Estimates, from a fitted model

# ML-estimated incompressibility [GPa]; ML-estimated coefficient of linear thermal expansion [10⁻⁶/K]; ML-estimated T_m [K]; ML-estimated volume per atom [Å³/atom]
B$_{0.24}$C$_{0.76}$N$_{0.67}$, 21.2, 15.6, 571, 14.0
CrS4V (Cmcm), 41.0, 12.2, 1271, 17.5
MnPO3, 98, 9.3, 1343, 11.8
Zr$_2$Ru, 136, 8.0, 1798, 19.4
Ga$_2$C$_9$O$_{12}$ (Pm$\bar{3}$), 13.9, 14.9, 457, 16.7
FeBMo, 293, 7.8, 2140, 10.4
Si4SeS7, 16.4, 13.4, 1009, 25
DyMn5MoSn6, 82, 15.7, 1338, 18.5
Ga$_3$Te$_4$, 29.7, 11.8, 1021, 31
HoVTe$_4$, 35.6, 13.6, 1339, 28
Cu$_2$O$_4$Ti, 110, 9.5, 1539, 10.8
Fe$_4$SiIrCl$_2$O$_7$, 100, 8.5, 1496, 13.4
Fe$_{1.26}$SiPb$_{0.74}$O$_4$, 85, 9.6, 1393, 12.7
Fe$_2$SiMo$_3$, 247, 9.0, 1843, 13.3
KCr$_4$InO$_8$ (F$\bar{4}$3m), 167, 8.3, 2189, 11.4
SrV2H4O8, 47.7, 14.8, 850, 10.9
LaFeAsO$_{0.81}$F$_{0.19}$, 89, 14.2, 1750, 17.8
Al$_2$FeGeSe$_5$, 35.6, 10.3, 1155, 24
BaNi(SiO$_3$)$_2$, 82, 10.8, 1777, 13.0
YTiIr3, 210, 8.1, 2114, 16.6
Ho2Si10CN14, 183, 3.5, 2206, 11.2
CdAgSe$_2$, 52, 10.6, 1065, 25
Ca3Cu2O7, 112, 13.4, 1414, 12.1
N$_{0.71}$O$_{0.29}$, 6.8, 35.6, 183, 14.1
Cs$_2$Ba$_3$PdC$_2$O$_9$, 50, 18.9, 1337, 18.2
Al4GeC4, 167, 7.4, 1840, 11.7
Rb$_{13}$Ce$_2$, 2.96, 57.2, 365, 84
HAg3(RhO3)2, 109, 10.4, 1035, 12.2
SrCo$_4$As$_{12}$, 116, 10.7, 1335, 17.4
Ba$_2$NF, 49.3, 16.6, 1466, 23
Y$_5$Si$_4$, 81, 11.0, 1947, 23
SiF2, 10.8, 25.2, 378, 16.9